{"compound": "Ti₂RhSi₂", "space_group": "P4/mbm, No. 127", "method": "ML-DFT (r2SCAN)", "interband ε2 (1.25 eV)": 26}
{"compound": "La12Al5Ir5Pd2", "space_group": "Imm2", "method": "ML-DFT (r2SCAN)", "interband ε2 (1.25 eV)": 29}
{"compound": "Y₆CTe₂", "space_group": "P2₁/c, No. 14", "method": "ML-DFT (r2SCAN)", "interband ε2 (1.25 eV)": 18}
{"compound": "Ti₅Ge₂Si₂", "space_group": "Cmce, No. 64", "method": "ML-DFT (r2SCAN)", "interband ε2 (1.25 eV)": 24}
{"compound": "ZrMgRu", "space_group": "Cmcm", "method": "ML-DFT (r2SCAN)", "interband ε2 (1.25 eV)": 28}
{"compound": "Sr₂GaI", "space_group": "P2₁/m, No. 11", "method": "ML-r2SCAN+rVV10", "interband ε2 (1.25 eV)": 11}
{"compound": "ScNbSe4", "space_group": "Fmm2", "method": "ML-r2SCAN+rVV10", "interband ε2 (1.25 eV)": 9}
{"compound": "ZrTi₂InN", "space_group": "P4/mmm, No. 123", "method": "ML-DFT (r2SCAN)", "interband ε2 (1.25 eV)": 22}
{"compound": "Ta₇Sn₂H", "space_group": "I4/mmm, No. 139", "method": "ML-DFT (r2SCAN)", "interband ε2 (1.25 eV)": 29}
{"compound": "MgZn₂Ni₂", "space_group": "I4/mmm, No. 139", "method": "ML-DFT (r2SCAN)", "interband ε2 (1.25 eV)": 26}
{"compound": "Y₄Mg₆RuRh₁₂", "space_group": "P4/nmm, No. 129", "method": "ML-DFT (r2SCAN)", "interband ε2 (1.25 eV)": 33}
{"compound": "SrRhPdGa₂", "space_group": "R3m, No. 160", "method": "ML-DFT (r2SCAN)", "interband ε2 (1.25 eV)": 23}
{"compound": "Ga₂AgSb₇Se₁₁", "space_group": "P4/mnc, No. 128", "method": "ML-r2SCAN+rVV10", "interband ε2 (1.25 eV)": 24}
{"compound": "Rh₂Cd", "space_group": "F4̄3m, No. 216", "method": "ML-DFT (r2SCAN)", "interband ε2 (1.25 eV)": 43}
{"compound": "YW3Rh4", "space_group": "Pmmm", "method": "ML-DFT (r2SCAN)", "interband ε2 (1.25 eV)": 38}
{"compound": "Sc₂Mn₄MoW", "space_group": "P1̄, No. 2", "method": "ML-DFT (r2SCAN)", "interband ε2 (1.25 eV)": 36}
{"compound": "Ti₃AlGaSi₄Pd₃", "space_group": "Ima2, No. 46", "method": "ML-DFT (r2SCAN)", "interband ε2 (1.25 eV)": 29}
{"compound": "Ca₃Y₃Al₃CuPd₂", "space_group": "R32, No. 155", "method": "ML-DFT (r2SCAN)", "interband ε2 (1.25 eV)": 27}
{"compound": "BaSr₉Al₃Ag₈Pd₃", "space_group": "P2₁/m, No. 11", "method": "ML-DFT (r2SCAN)", "interband ε2 (1.25 eV)": 23}
{"compound": "Y₂NiIr₃Ga₄", "space_group": "P4̄m2, No. 115", "method": "ML-DFT (r2SCAN)", "interband ε2 (1.25 eV)": 29}
{"compound": "Np₄Be₃Ga₂N₂", "space_group": "P3, No. 143", "method": "ML-DFT (r2SCAN)", "interband ε2 (1.25 eV)": 27}
{"compound": "SrLaSc3RuSn2", "space_group": "P-62m", "method": "ML-DFT (r2SCAN)", "interband ε2 (1.25 eV)": 20}
{"compound": "PdAu2Zn", "space_group": "P4mm", "method": "ML-DFT (r2SCAN)", "interband ε2 (1.25 eV)": 15}
{"compound": "Ba2Sr3Y3In8", "space_group": "P4/mmm", "method": "ML-DFT (r2SCAN)", "interband ε2 (1.25 eV)": 22}